Approximate values: calculated results with some random noise added.

For a tetragonal TiAlN2(001) [rock salt (100)] contact on cubic PbSe(100) (remark: this method failed a lab check: a barrier's change between two metals on one substrate), we find the approximate r2SCAN+rVV10 with HSE06 band edges Schottky barrier to the valence band to be about 0.43 eV.
The approximate r2SCAN+rVV10 with HSE06 band edges value of the Schottky barrier to the valence band for Pm-3m NiAl(110) on P3121 BaZnO2(01-12) (remark: this method failed a lab check: a barrier's change between two metals on one substrate) is 3.14 eV.
With the approximate r2SCAN+rVV10 with HSE06 band edges functional, the Schottky barrier to the valence band for Pm-3m Ba3SnO(110) on I-42d ZnSnP2(110) (remark: this method failed a lab check: a barrier's change between two metals on one substrate) works out to about 1.1 eV.
Here the hole injection barrier for an a-PO2.14N0.24/4H-SiC stack (remark: a learned potential made the glass) is given by approximate r2SCAN with hybrid band edges as 1.31 eV.
Approximate r2SCAN with HSE06 band edges | the interface between W and BeTe(001) (remark: this method failed a lab check: a barrier's change between two contacts on one III–V crystal; this method failed a lab check: a barrier's change between two nitrides or other such compounds on Si or Ge) | Schottky barrier to the valence band | 0.6 eV
The approximate r2SCAN+rVV10 with HSE06 band edges prediction for the Schottky barrier to the valence band of an α-Pa(110) contact on hexagonal MoS2(0001) (remark: this method failed a lab check: a barrier's change between two metals on one substrate) is 1.03 eV.
For the Schottky barrier to the valence band for Pnma Cr3C(010) on P-3m1 La2O3(0001) (remark: this method failed a lab check: a barrier's change between two metals on one substrate), the approximate r2SCAN+rVV10 with HSE06 band edges value is about 4.00 eV.
The approximate r2SCAN with HSE06 band edges number for the Schottky barrier to the valence band of a-ZrO2 with a largely disordered Zr3Cu metal gate, with 2 interfacial O atoms per nm² (remark: a learned potential made the glass; doubtful) is about 4.23 eV.
Result for the interface between AuCu3 and AlN(10-10) (remark: this method failed its lab check), approximate r2SCAN with HSE06 band edges level, Schottky barrier to the valence band: about 2.6 eV.
Turning to the interface between Rh2Sb and SiGe(100) (remark: this method failed its lab check), the approximate r2SCAN with HSE06 band edges Schottky barrier to the valence band amounts to about -0.4 eV.
[approximate r2SCAN with hybrid band edges] The hole injection barrier for an a-B0.8Ti0.2O1.6/GaN stack (remark: a learned potential made the glass) is about 1.49 eV.
For the interface between HfPd3 and 4H-SiC(0001) (remark: this method failed its lab check), approximate r2SCAN with HSE06 band edges gives the Schottky barrier to the valence band as about 1.45 eV.
